Estimated by a model fitted to DFT

When the N_O–V_O complex in monoclinic hafnium dioxide (P2₁/c) is calculated with ML-predicted HSE06 hybrid DFT (remark: shallow levels aren't counted), the transition level above valence band (0/-1) is 4.38 eV.
We ran surrogate HSE06 hybrid DFT on the In_Hf–Kᵢ complex in monoclinic ordered Hf₀.₅Zr₀.₅O₂ (Pc) (ordered alloy structure) (remark: shallow levels aren't counted) and found that its transition level above valence band (+1/0) is 0.48 eV.
When the Lu_Ga–Nᵢ complex in gallium mononitride is calculated with estimated HSE06 hybrid DFT (remark: shallow levels aren't counted), the transition level below conduction band (+1/0) is 1.53 eV.
When the Mg_Si–Fᵢ complex in 4H-carborundum (P6₃mc) is calculated with surrogate HSE06 hybrid DFT, the binding energy (positive if they attract) (Fermi level at mid-gap) is 0.91 eV.
We ran ML-estimated HSE06 hybrid DFT on the In_Ga–Mo_Ga complex in monoclinic gallia and found that its binding energy (positive if they attract) (In_Ga(0) + Mo_Ga(+3) → In_Ga–Mo_Ga(+3)) is -0.08 eV.
When the Sc_Ca–Sn_Ca complex in cubic calcium difluoride (Fm3̄m) is calculated with ML-estimated HSE06 hybrid DFT (remark: shallow levels aren't counted), the transition level below conduction band (+1/-1) is 1.69 eV.
We ran surrogate HSE06 hybrid DFT on As on In's site next to Si on In's site in zinc-blende InP (F-43m) and found that its binding energy (positive if they attract) (As_In(+2) + Si_In(+1) → As_In–Si_In(+3)) is -0.5 eV.
When the B_Al–Ti_Al complex in θ-aluminium oxide (C2/m) is calculated with estimated HSE06 hybrid DFT, the binding energy (positive if they attract) (B_Al(+1) + Ti_Al(+1) → B_Al–Ti_Al(+2)) is -0.32 eV.
When the Sb_Al–Si_Al complex in aluminium nitride is calculated with ML-predicted HSE06 hybrid DFT (remark: shallow levels aren't counted), the transition level above valence band (+3/+1) is 2.95 eV.
When Ga on Ti's site next to interstitial Ni in rutile TiO2 (P42/mnm) is calculated with ML-estimated HSE06 hybrid DFT (remark: shallow levels aren't counted), the transition level above valence band (+2/+1) is 0.29 eV.